Estimated by a model fitted to DFT

theta-aluminum oxide, Mg(Al)-Zn(Al) complex
functional: ML-DFT-HSE06
binding energy of the complex (isolated defects minus complex) for neutral defects: 0.47 eV

c-boron arsenide, Zr(B)-H(i) complex
functional: ML-predicted DFT-HSE06
binding energy of the complex (isolated defects minus complex) for neutral defects: 1.94 eV

monoclinic ZrO2 (P21/c), Ti on Zr's site next to interstitial Zr
functional: ML-estimated DFT-HSE06
remark: shallow levels aren't counted
(0/−1) acceptor level below the conduction band: 0.49 eV

cubic diamond (carbon), Cd(C)-P(C) complex
functional: ML-predicted DFT-HSE06
binding energy of the complex (isolated defects minus complex) for E_F at the CBM: 0.92 eV

TiN (Fm-3m), I migration by the vacancy mechanism, rock-salt, on N's site, paired with a vacancy of N
functional: surrogate DFT-r2SCAN
migration barrier: 3.84 eV

SiC (P63mc), As migration by the interstitial mechanism, 4H, charge -1
functional: surrogate DFT-r2SCAN
migration barrier: 1.79 eV

stannic oxide (SnO2) (P4_2/mnm), Ge hopping between interstitial positions, rutile, 2+ charge state
functional: ML-DFT-r2SCAN
migration barrier: 0.97 eV

2H-MoS2 (P63/mmc), La on Mo's site next to Li on Mo's site
functional: surrogate DFT-HSE06
remark: shallow levels aren't counted
(−2/−3) triple acceptor level below the conduction band: 0.06 eV

hafnium orthosilicate (HfSiO4) (I4_1/amd), K(i)-Na(i) complex
functional: ML-estimated DFT-HSE06
binding energy of the complex (isolated defects minus complex) for (K(i)-Na(i))•• from K(i)• + Na(i)•: -0.22 eV

quartz-type germania, B(Ge)-Na(Ge) complex
functional: estimated DFT-HSE06
remark: shallow levels aren't counted
(−1/−2) double acceptor level below the conduction band: 2.8 eV

YOF (R-3m), Fe migration by the vacancy mechanism, rhombohedral, on Y's site, paired with a vacancy of Y, charge -3
functional: ML-DFT-r2SCAN
migration barrier: 2.89 eV

beta-silicon nitride, Hf(Si)-v(N) complex
functional: surrogate DFT-HSE06
binding energy of the complex (isolated defects minus complex) for (Hf(Si)-v(N))× from Hf(Si)× + v(N)×: 1.78 eV